Compound & Method & Remark & Result \\
\hline
In$_{0.4375}$Ga$_{0.5625}$As$_{0.1875}$P$_{0.8125}$–MgS$_{0.875}$Se$_{0.125}$ heterointerface, pseudomorphic on GaAs(001) & ML-HSE06 + SOC & this method failed a lab check & valence band lineup (In$_{0.4375}$Ga$_{0.5625}$As$_{0.1875}$P$_{0.8125}$ measured from MgS$_{0.875}$Se$_{0.125}$) 2.00 eV \\
AlP/GaAs0.6875P0.3125 on AlP0.75Sb0.25(001) & ML-HSE06 + SOC & this method failed a lab check & valence band lineup (AlP measured from GaAs$_{0.6875}$P$_{0.3125}$) -0.83 eV \\
GaAs$_{0.3125}$Sb$_{0.6875}$–In$_{0.375}$Al$_{0.625}$As heterointerface, pseudomorphic on InAs(001) & ML-HSE06 + SOC & this method failed a lab check & valence band lineup (GaAs$_{0.3125}$Sb$_{0.6875}$ measured from In$_{0.375}$Al$_{0.625}$As) 0.64 eV \\
In$_{0.625}$Ga$_{0.375}$P–Al$_{0.625}$Ga$_{0.375}$P$_{0.75}$Sb$_{0.25}$ heterointerface, pseudomorphic on Si$_{0.75}$Ge$_{0.25}$(001) & ML-HSE06 + SOC & this method failed a lab check & valence band lineup (In$_{0.625}$Ga$_{0.375}$P measured from Al$_{0.625}$Ga$_{0.375}$P$_{0.75}$Sb$_{0.25}$) -0.23 eV \\
ZnSe/In0.125Al0.3125Ga0.5625P on GaAs(001) & ML-HSE06 + SOC & this method failed a lab check & valence band lineup (ZnSe measured from In$_{0.125}$Al$_{0.3125}$Ga$_{0.5625}$P) -0.39 eV \\
In$_{0.8125}$Ga$_{0.1875}$P$_{0.625}$Sb$_{0.375}$–Al$_{0.0625}$Ga$_{0.9375}$Sb heterointerface, pseudomorphic on InP(001) & ML-HSE06 + SOC & this method failed a lab check & valence band lineup (In$_{0.8125}$Ga$_{0.1875}$P$_{0.625}$Sb$_{0.375}$ measured from Al$_{0.0625}$Ga$_{0.9375}$Sb) -0.48 eV \\
InAs0.375P0.625/Al0.0625Ga0.9375Sb on AlSb(001) & ML-HSE06 + SOC & this method failed a lab check & valence band lineup (InAs$_{0.375}$P$_{0.625}$ measured from Al$_{0.0625}$Ga$_{0.9375}$Sb) -0.62 eV \\
In0.0625Al0.9375As0.25Sb0.75/In0.75Al0.25As0.6875P0.3125 on InP(001) & ML-HSE06 + SOC & this method failed a lab check & valence band lineup (In$_{0.0625}$Al$_{0.9375}$As$_{0.25}$Sb$_{0.75}$ measured from In$_{0.75}$Al$_{0.25}$As$_{0.6875}$P$_{0.3125}$) 0.55 eV \\